Estimates from a network trained on simulations for possibly hypothetical materials

| crystal | symmetry | case | theory | remark | result |
|---|---|---|---|---|---|
| BaMn2 | P-3m1 | neutral Mn vacancy, Mn-rich | ML-r²SCAN | - | formation energy 0.6 eV |
| In0.5Ga0.5As0.75P0.25/InP heterostructure grown on InP(001) | - | - | ML-HSE06 + SOC | this method failed a lab check | conduction band step from In0.5Ga0.5As0.75P0.25 to InP 0.2 eV |
| amorphous Y48Si42La10 oxynitride with 18% N | - | - | an ML model of a learned potential | - | density (d) 4.4 g/cm³ |
| In0.4375Al0.1875Ga0.375As/Hg0.4375Cd0.125Mg0.4375S0.75Se0.25 on InP(001) | - | - | ML-HSE06 + SOC | this method failed a lab check | valence band step from Hg0.4375Cd0.125Mg0.4375S0.75Se0.25 to In0.4375Al0.1875Ga0.375As 1.1 eV |
| Ca2SnSbN | P4/mmm | - | ML-r²SCAN | without LO-TO splitting | highest-frequency Γ mode without LO–TO splitting 434 1/cm |
| Rh(111) coating on monoclinic tungsten trioxide-structured WO3(001) | - | - | ML-r2SCAN+rVV10 | this method failed a lab check | interface separation energy 0.8 J/m^2 |
| Na2In(CO3)(PO4) | P21/m, monoclinic | - | ML-HSE | - | estimated band-gap energy 5.5 eV |
| Rb4UO5 | I4/m | - | ML-r²SCAN | - | electronic part of the relative permittivity (ε_el) 3.2 |